CsKFeBr4 (cesium potassium iron bromide) [No. 2] / ML-r2SCAN+U+rVV10 / predicted band gap: 2.95 eV